1. Fe3Al4Y2S3O18 in Pmc2_1: ML-r2SCAN volume 11.3 Å³/atom
2. ScRb2SbS4 in R-3m: ML-vdW-DF3-opt2 volume 25.3 Å³/atom
3. YGeMg6 in P4/mmm: ML-r2SCAN volume 22.8 Å³/atom
4. AuPdTi6 in P4/mmm: ML-r2SCAN volume 16.4 Å³/atom